{"formula": "triclinic K₂Ge₂TaNbO₁₀", "sg": "#2", "case": "Ta monovacancy", "xc": "ML-r2SCAN with HSE06 band edges", "remark": "further charges may be stable", "transition level ε(0/1-) measured from the VBM [eV]": 1.95}
{"formula": "tetragonal Ga₂MgS₄", "sg": "#111", "case": "Mg monovacancy", "xc": "ML-r2SCAN+rVV10 with HSE06 band edges", "remark": "further charges may be stable", "transition level ε(0/1-) measured from the VBM [eV]": 1.31}
{"formula": "monoclinic CdAg₂SiTe₂Se₂", "sg": "#5", "case": "Cd monovacancy", "xc": "ML-r2SCAN+rVV10 with HSE06 band edges", "remark": "further charges may be stable", "transition level ε(0/1-) measured from the VBM [eV]": 0.14}
{"formula": "RaGdCuS3", "sg": "Cmcm", "case": "Ac on Gd's site", "xc": "ML-hybrid DFT (HSE06)", "remark": "further charges may be stable", "transition level ε(0/1-) measured from the VBM [eV]": 2.47}
{"formula": "monoclinic CaC₄N₂H₄Cl₂", "sg": "#12", "case": "C monovacancy", "xc": "ML-hybrid DFT (HSE06)", "remark": "further charges may be stable", "transition level ε(0/1-) measured from the VBM [eV]": 3.87}
{"formula": "orthorhombic ZrCd₂O₄", "sg": "#55", "case": "Co-for-Zr substitution", "xc": "ML-hybrid DFT (HSE06)", "remark": "further charges may be stable", "transition level ε(0/1-) measured from the VBM [eV]": 0.94}
{"formula": "orthorhombic SnTiAg₂S₄", "sg": "#31", "case": "S monovacancy", "xc": "ML-hybrid DFT (HSE06)", "remark": "further charges may be stable", "transition level ε(0/1-) measured from the VBM [eV]": 1.53}
{"formula": "rhombohedral CuLaTe₂", "sg": "#166", "case": "Te on the La site", "xc": "ML-r2SCAN+rVV10 with HSE06 band edges", "remark": "further charges may be stable", "transition level ε(0/1-) measured from the VBM [eV]": 0.68}
{"formula": "rhombohedral MgCa₇Ba₂₄H₁₆S₂₄", "sg": "#146", "case": "H on the Ba site", "xc": "ML-hybrid DFT (HSE06)", "remark": "further charges may be stable", "transition level ε(0/1-) measured from the VBM [eV]": 1.43}
{"formula": "tetragonal Sn₃Ba₄O₁₀", "sg": "#139", "case": "N-for-O substitution", "xc": "ML-hybrid DFT (HSE06)", "remark": "further charges may be stable", "transition level ε(0/1-) measured from the VBM [eV]": 2.24}
{"formula": "tetragonal Bi₂Mg₃", "sg": "#122", "case": "Mg monovacancy", "xc": "ML-hybrid DFT (HSE06)", "remark": "further charges may be stable", "transition level ε(0/1-) measured from the VBM [eV]": 0.03}
{"formula": "triclinic Mo₂YLaN₆", "sg": "#1", "case": "Mo monovacancy", "xc": "ML-hybrid DFT (HSE06)", "remark": "further charges may be stable", "transition level ε(0/1-) measured from the VBM [eV]": 1.97}